Ta2SiAs (11-22) surface (P-6m2, #187); ML-DFT (PBEsol); work function: 4.29 eV
Ti3NbIrRu5 (P-3m1, #164); ML-r2SCAN meta-GGA; formation energy: -0.62 eV per atom
amorphous Zn40Se22Te38; ML-r2SCAN+rVV10 (remark: a learned potential made the glass); Young's modulus: 32.4 GPa
K2TeSe3 (P2_12_12, #18), Va_K, growth conditions most conducive to defect formation; ML-r2SCAN+rVV10 with HSE06 band edges (remark: further charges may be stable); formation energy with Fermi level in mid gap: 0.57 eV
Cu2HgSnTe4 (I-42m, #121); ML-optB86b-vdW; estimated band gap: 0.00 eV
K2Ga6Sb2Mo2O19 (0001) surface (P-3, #147), from the bulk band edges; ML-HSE06 hybrid DFT; ionization potential: 5.17 eV
Co(0001) on MoN(10−10) (δ-MoN structure); ML-r2SCAN+rVV10 (remark: this method failed a lab check); work of separation: 3.02 J/m²
P63/mmc PtSb(10-10) on F-43m InSb(110); ML-r2SCAN+rVV10 (remark: this method failed a lab check); work of separation: 0.83 J/m²
Na4WSe4S (Pna2_1, #33); ML-r2SCAN meta-GGA; static dielectric constant: 7.8
amorphous Zr56Al24Bi15Nb5 oxide; ML-r2SCAN with HSE06's shift (remark: a learned potential made the glass; this method failed a lab check); estimated Tauc gap: 4.29 eV
palladium disulfide monolayer on a thallium (0001) electrode; ML-r2SCAN+rVV10; unrelaxed work of separation: 0.52 J/m²
Cr2SbO6 (P4_2/mnm, #136); ML-r2SCAN+U; bulk modulus: 233 GPa
amorphous SiO2/HfO2 with a mixed-oxide dipole layer (75% Sr, 25% Al); ML-r2SCAN meta-GGA (remark: a learned potential made the glass; this method failed a lab check; the HfO2 is largely crystalline); threshold shift: -0.889 V
Rb2LiV3F12 (C2/m, #12); ML-r2SCAN+U; formation energy: -3.21 eV per atom
Sc4TiZn2InCu2 (Pnnm, #58); ML-r2SCAN meta-GGA; estimated band gap: 0.00 eV
LiHfTiMnI9 (02-21) surface (R-3, #148); ML-r2SCAN+U+rVV10; ionization potential: 5.61 eV
Sr3SnOSe4 (Cmcm); ML-r2SCAN meta-GGA; electronic permittivity by r2SCAN: 5.26
RbYMgIr6 (P-43n); ML-HSE06 hybrid DFT; estimated band gap: 0.00 eV
Ge43P12S25Te20 glass; ML-r2SCAN with HSE06's shift (remark: a learned potential made the glass; this method failed a lab check); estimated Tauc gap: 0.56 eV
Hf5Zn3 (P63/mcm), (11-22) surface; ML-RPBE; adsorption energy of H by RPBE: -1.04 eV
K3LuV2S8 (P-3m1, #164); ML-HSE06 hybrid DFT; electronic permittivity: 4.74
WSSe monolayer (S side down) on an iridium (100) electrode; ML-r2SCAN+rVV10 with HSE06 band edges (remark: this method failed a lab check); electron barrier: 0.80 eV
RbLaCr2O8 (P-3m1, #164); ML-r2SCAN meta-GGA; formation energy: -2.42 eV per atom
amorphous Si61Zr32Al7 oxynitride with 26% N; ML-r2SCAN+rVV10 (remark: a learned potential made the glass); density: 3.56 g/cm³